These notes report only estimates from a machine-learned model of what the named methods would give, not calculations or measurements. Some random noise has been added.

Applied to the W(110)/quartz-type SiO2(0001) boundary decorated with Cr at a dose of 3.6e14 cm^-2 (remark: not checked against measurements), ML-r2SCAN gives the relaxed work of separation (impurity left on the energetically preferred surface) as 0.44 J/m2.
With the ML-HSE06 functional, the interstitial trapping energy for Mn at an interstitial site bound to a cluster of two Mg substituted next to a vacancy in Si (Fd-3m) (remark: all defects neutral) works out to about 2.42 eV.
Using ML-r2SCAN+rVV10, we find that the work of separation (relaxed, with the impurity staying on whichever surface gives the lower energy) for an interface holding 10.1 atoms of B per square nanometre between Sn(100) and zircon-type ZrSiO4(100) (remark: this method failed a lab check: a work of adhesion's change between two substrates) is about 0.85 J/m2.
For a single Ag interstitial with Cr substituting for In as its nearest neighbour in InGaAs2 (P-4m2), the ML-HSE06 binding energy (drop in energy from two distant neutral defects to one neutral pair) is 0.0 eV.
ML-r2SCAN predicts the best-site segregation energy (interface minus semiconductor interior) for one Zr atom in an interstitial position where Er5Si3 meets Si(111) (remark: an idealized interface) to be -1.96 eV.
The predicted pair binding energy (energy of the isolated neutral defects minus that of the neutral pair) for an extra Al atom between lattice sites and Bi at a site normally held by S in adjacent positions in the ZnS (F-43m) lattice, using ML-HSE06, is 3.5 eV.
With the ML-HSE06 functional, the pair binding energy (energy of the isolated neutral defects minus that of the neutral pair) for the nearest-neighbour pair of Mn substituting for Ga and C on the Ga sublattice in Ga2O3 (C2/m) works out to 1.2 eV.
Here the segregation energy per dopant atom for a single Pd interstitial sitting between the Ni2In3 (relaxed from COD 1538148) film and the Si(001) surface (remark: an idealized interface) is given by ML-r2SCAN as about -1.47 eV.
Note that the ML-r2SCAN+rVV10 relaxed work of separation (impurity left on the energetically preferred surface) for Ag(111) deposited over 3.4e14 N atoms per square centimetre on Ru-ended RuSi(111) (caesium chloride structure) (remark: this method has passed no lab check, and failed one on pairs that react) is about 2.0 J/m2.
Based on ML-r2SCAN, the segregation energy (final minus initial energy as the dopant leaves the semiconductor interior for the best interface site) for substitutional S on the Si site at the interface that Si(001) forms with YIn3 (remark: an idealized interface) is estimated at -2.8 eV.
The neutral binding energy (referenced to the two isolated neutral defects, positive if pairing is favoured) for 3C-SiC with one Sb atom in place of a host C atom sitting right next to the Ti interstitial, according to ML-HSE06, is -0.02 eV.
For a system consisting of an interface holding Ti at an areal density of 10.5 nm^-2 between Pt(111) and TiSi-ended Mn5Si3-type Ti5Si3(0001) (remark: this method has passed no lab check, and failed one on pairs that react), the ML-r2SCAN+rVV10 work of separation (relaxed separated slabs minus the joined interface, per unit area, with the impurity on its preferred side) is 4.01 J/m2.
At the ML-r2SCAN level, the relaxed separation work for Sn(100) bonded to TiSi2(010) (C49 structure) with 12.0 atoms of S per square nanometre in between (remark: not checked against measurements) is 0.1 J/m2.
Applied to H occupying one Si site directly beside substitutional Pd on the Si site in SiGe, ordered as zinc blende (the real alloy is random), ML-HSE06 gives the association energy (energy released on pairing, with all species neutral) as 1.6 eV.
Note on N at an interstitial site at the Si(001) face beneath a layer of TiNi2Ga (relaxed from COD 1522461) (remark: an idealized interface): interfacial segregation energy with ML-r2SCAN is -2.0 eV.
When the nearest-neighbour pair of Si on the O sublattice and the Ti interstitial in ZrO2 (P21/c) is treated with ML-HSE06, the binding energy (separated minus paired, all defects neutral) is 1.68 eV.
